# Machine-learning estimates (not first-principles results)

Formula	Space group	Theory	vib. free energy (600 K) [meV per atom]
Ag7RhF12	R-3	ML-r2SCAN	-165
MgAs	I41md	ML-r2SCAN	-147
KNdW2O8	C2/c	ML-r2SCAN	-56
Mn3Mg2O8	C2/c	ML-r2SCAN	-4
C15H13BrO5S	P-1	ML-r2SCAN+rVV10	129
TiCdCu2O4	I-42m	ML-r2SCAN	-102
GeP2S6	R3	ML-r2SCAN+rVV10	-94
Sr3HfRuO7	I4mm	ML-r2SCAN+U	-85
ZnBa2	P63/mmc	ML-r2SCAN	-301
Ba2Cs2Te3	I4/mmm	ML-r2SCAN+rVV10	-297
cobaltite (CoAsS)	-	ML-r2SCAN	-74
GdF3	R-3m	ML-r2SCAN	-96